A fitted model's guesses for real and hypothetical materials:

[ML-r2SCAN+U] NaV6CuP6O24 (P-1): mean sound speed = 4.17 km/s
[ML-r2SCAN+U] Ti3MgLu4O12 (P-1): Young's modulus = 219 GPa
[ML-r2SCAN+rVV10] HfSe2O8 (C2/m): electron density of states mass = 0.80 m_e
[ML-r2SCAN] ZnIn2Ir2RuY3 (Amm2): absorption of a small sphere in water (400 to 700 nm) = 15.5 μm²/μm³
[ML-r2SCAN] Ag2Pd2Ba (I4/mmm): longitudinal sound speed = 3.45 km/s
[ML-r2SCAN] Sc6ZnN4 (Cmcm): colour CIELAB (L*) = 61.4
[ML-r2SCAN+rVV10] SnAu2BaSb (I-4m2): absorption of a small sphere in water (400 to 700 nm) = 20.9 μm²/μm³
[ML-r2SCAN+rVV10 with HSE06 band edges] tetragonal InGaP2(100) [zincblende (110)] contacted by P-Ti3AlC(100) (remark: this method failed a lab check): hole barrier = 1.08 eV